We used a machine-learned model to estimate what the named method would give for every value below; these are not calculations or measurements. Some random noise has been added.

Estimated interfacial dopant segregation energy for the Al_Si substitutional defect at the boundary between Si (100) and a film of AuCu3 (relaxed from COD 9013496) (remark: an idealized interface) (surrogate DFT-r2SCAN): -1.1 eV.
Question: For the Ni3Sb/Si (100) heterointerface hosting As at a site normally held by Si (remark: an idealized interface), what is the dopant segregation energy (best interface site relative to the semiconductor interior, negative if the interface is preferred) in surrogate DFT-r2SCAN? Answer: about -0.5 eV.
For the binding energy (> 0 is attractive) for neutral pair from neutral constituents for a Sr-for-Mo substitution neighboring Cr in an interstitial position (Sr$_{\mathrm{Mo}}$–Cr$_{\mathrm{i}}$) in 2H-MoS$_2$ (P6$_3$/mmc, hexagonal), the surrogate DFT-HSE06 value is about 2.37 eV.
When the Ta_{i}–Sc_{Si} pair in 4H-SiC (P6_3mc, no. 186) is treated with surrogate DFT-HSE06, the pair binding energy (isolated defects minus complex) for neutral defects is about 3.2 eV.
The binding energy (positive if they attract) (between neutral defects) for Ga on La's site next to interstitial Na in hexagonal La2O3 (P-3m1), according to surrogate DFT-HSE06, is 1.37 eV.
When the YC2/Ge (111) interface with substitutional Te on the Ge site (remark: an idealized interface) is treated with surrogate DFT-r2SCAN, the interface segregation energy (referenced to the dopant inside the semiconductor, negative if the best interface site attracts it) is about -2.6 eV.
The surrogate DFT-HSE06 number for the binding energy Eb (energy released on pairing) for neutral pair from neutral constituents of the (Zr_i–C_O) defect complex in cuprous oxide (Cu2O) (Pn-3m, #224) is 2.2 eV.
